Surrogate-model predictions

hexagonal YB$_{2}$ (10$\bar{1}$1) grown on Cu3Au-type VIr$_{3}$ (110) / ML-estimated r2SCAN+rVV10 / work of separation 4.2 J/m²
α-V$_{3}$S (110) grown on trirutile MgSb$_{2}$O$_{6}$ (100) / ML-estimated r2SCAN+rVV10 (remark: this method failed a lab check: work of separation) / work of separation 3.4 J/m²
Pnma Ni2Si(100) on Pm-3m LaZn(110) / ML-estimated r2SCAN+rVV10 / work of separation 3.4 J/m²
interface between Pt (001) and C-terminated Ti$_{3}$AlC (001) / ML-estimated r2SCAN+rVV10 (remark: this method has passed no lab check, and failed one on pairs that react) / work of separation 4.8 J/m²
hexagonal Hf (10$\bar{1}$1) grown on orthorhombic KAs (010) / ML-estimated r2SCAN+rVV10 (remark: this method failed a lab check: work of separation) / work of separation 1.6 J/m²
Fm-3m LaTe(100) on P-4m2 AlGaAs2(001) [zincblende (100)] / ML-estimated r2SCAN+rVV10 (remark: this method failed a lab check: work of separation) / work of separation 1.2 J/m²
P4132 Mo3Al2C(110) on Fm-3m KI(110) / ML-estimated r2SCAN+rVV10 (remark: this method failed a lab check: work of separation) / work of separation 0.7 J/m²
orthorhombic Y$_{3}$Ge$_{4}$ (001) grown on orthorhombic MgGeN$_{2}$ (010) / ML-estimated r2SCAN+rVV10 (remark: this method failed a lab check: work of separation) / work of separation 1.9 J/m²
B2 TlCl (110) grown on cubic ZnS (110) / ML-estimated r2SCAN+rVV10 / work of separation 0.6 J/m²
hexagonal close-packed Os (0001) grown on tetragonal CdAs$_{2}$ (110) / ML-estimated r2SCAN+rVV10 (remark: this method failed a lab check: work of separation) / work of separation 2.1 J/m²
orthorhombic LiB$_{3}$O$_{5}$ (100) grown on orthorhombic YAlO$_{3}$ (100) / ML-estimated r2SCAN+rVV10 / work of separation 1.7 J/m²
Im-3m Li(100) on P2/c ScNbO4(010) / ML-estimated r2SCAN+rVV10 (remark: this method failed a lab check: work of separation) / work of separation 1.3 J/m²